Surrogate-model predictions

At the estimated r2SCAN level, mobile interstitial As in the +5 charge state in YF3 (orthorhombic) shows a migration energy of 2.36 eV.
At the estimated HSE06 level, interstitial Co in charge state 0 in SiC (4H) shows a diffusion barrier of 1.47 eV.
According to surrogate r2SCAN, Ru interstitial in charge state +2 in ZnTe (F-43m) (zinc-blende) has a rate-limiting migration barrier of 1.03 eV.
At the estimated HSE06 level, migration of interstitial P in MoS2 (P63/mmc) (bulk 2H, charge -1) shows a diffusion barrier of 0.99 eV.